Formula; Symmetry; Functional; Result
NpTl2Se3O12; R-3m; ML-r²SCAN+U; magnetic moment 0.077 μB per atom
SnAlPd; Fmmm; ML-DFT-r2SCAN; Fermi-level density of states 0.320 per eV per atom